# Properties predicted by machine learning for known or invented materials (not calculations)

At the ML-r2SCAN level, a (20-21)-oriented surface of YPt2Sn (P63/mmc, no. 194) shows a work function of 3.80 eV.
At the ML-r2SCAN level, amorphous Te67Bi20Si13 oxide (remark: a learned potential made the glass) shows a static dielectric constant of 20.2.
According to ML-HSE06, on the structure from r2SCAN, NdLaO3 (P63cm, no. 185) has an electronic permittivity in HSE06 of 3.76.
At the ML-r2SCAN level, a Cr3Ca gate electrode on amorphous hafnium oxide (remark: a learned potential made the glass) shows a unrelaxed work of separation of 2.87 J/m².
According to ML-r2SCAN with HSE06 band edges, Zr on Y's site in YOF (P4/nmm) (in the growth that favours it most) (remark: further charges may be stable) has a formation energy with Fermi level in mid gap of -0.41 eV.
At the ML-r2SCAN level, CoRh2Pd9 (Fm-3m, no. 225) shows a formation energy of 0.05 eV/atom.
According to ML-r2SCAN, Tm2ZrB3HO10 (C2/c) has an electronic permittivity of 3.59.
At the ML model of a learned potential level, a-Ga3Ge35Sb62 shows a density of 5.56 g/cm³.
According to ML-r2SCAN+rVV10, monolayer PtSe2 on HfSiS has a unrelaxed work of separation of 0.30 J/m².
At the ML-r2SCAN+rVV10 level, Rb18In14Br21F15 (C2/m, no. 12) shows a hole mass of 5.9 m_e.
At the ML-r2SCAN level, ZrNbMoN2 (P4/nmm, no. 129) shows a formation energy of -1.28 eV/atom.
According to ML-r2SCAN, a (010)-oriented surface of Nb3NiO (Cmcm, no. 63) has a surface energy of 1.88 J/m2.
According to ML-r2SCAN, a (131)-oriented surface of FeNi8 (Cmcm, no. 63) has an adsorption energy of CO by r2SCAN of -1.87 eV.
According to ML-HSE06 + spin-orbit coupling, the In0.6875Ga0.3125As0.125P0.875/aluminum phosphide interface on a (001) GaAs substrate (remark: this method failed a lab check) has a hole barrier from the first layer into the second of 0.58 eV.
At the ML-r2SCAN level, a (010)-oriented surface of Y12Ni5Ga (Immm, no. 71) shows a surface energy of 1.09 J/m2.
At the ML-r2SCAN+rVV10 level, BaRe2O8 (P-3m1, no. 164) shows a hole mass of 5.1 m_e.
According to ML-r2SCAN+rVV10 with HSE06 band edges, cubic indium phosphide (111)B deposited on hexagonal molybdenum diselenide (0001) has a valence offset (film less substrate) of 0.54 eV.
At the ML model of the study of adsorption in HSE06+D4 (starting from r2SCAN's structures) level, a (001)-oriented surface of Mn3FeGe2 (Cm, no. 8) shows an adsorption energy of H by HSE06+D4 of -0.38 eV.
According to an ML model of a dielectric-dependent hybrid + spin-orbit coupling, the Ba0.5Sr0.5Hf0.5Sn0.5O3/potassium tantalate interface on a (001) KNbO3 substrate (remark: this method failed a lab check) has a hole barrier from the first layer into the second of -0.29 eV.
At the ML-RPBE level, a (111)-oriented surface of MgAu3 (Pm-3m, no. 221) shows an adsorption energy of COOH by RPBE of -0.13 eV.
According to ML-r2SCAN, BaMgPtGe2 (Cmcm, no. 63) has a plasma frequency of 3.71 eV.
According to ML-r2SCAN+U, Hg2Mg2OCl6 (Fd-3m, no. 227) (for T = 300 K) has an isotopically pure lattice thermal conductivity of 1.02 W/(m K).
According to ML-r2SCAN, a neutral As vacancy in Ru4As3 (Pnma) (As-rich) has a formation energy of 2.69 eV.
According to ML-r2SCAN+rVV10, a (131)-oriented surface of Ca2Cd2Bi3 (C2/m, no. 12) has a surface energy of 0.54 J/m2.
According to ML-r2SCAN+rVV10, Rb3BS3 (P21/c, no. 14) has a hole mass of 7.3 m_e.
According to ML-DD-RSH-CAM, antisite indium on the magnesium sublattice in MgTlInO4 (Fddd, no. 70) (remark: further charges may be stable) has a transition level above valence band (+1/0) of 3.07 eV.
According to an ML model of a dielectric-dependent hybrid + spin-orbit coupling, the Y0.5La0.5GaO3/K0.5Na0.5Ta0.5Nb0.5O3 interface on a (001) CaHfO3 substrate (remark: this method failed a lab check) has a hole barrier from the first layer into the second of -0.15 eV.
According to ML-r2SCAN+rVV10, a-Si0.93Zr0.07OxNy (N/(N+O) = 0.33) (remark: a learned potential made the glass) has a formation energy of -2.28 eV/atom.
According to ML-r2SCAN, Al12Zr35N25 (C2/m, no. 12) has a formation energy of -1.50 eV/atom.
At the ML-r2SCAN on a learned potential's paths level, boron diffusing interstitially in AlBO3 (Pna21, no. 33) (ion charge: 2, path: the easiest) shows a migration barrier of 0.92 eV.
According to ML-r2SCAN+rVV10, a-Zr0.86Si0.14O2 (remark: a learned potential made the glass) has a density of 5.09 g/cm³.
At the ML-r2SCAN level, a (101)-oriented surface of Y2Co2Sn (Immm, no. 71) shows a surface energy of 1.31 J/m2.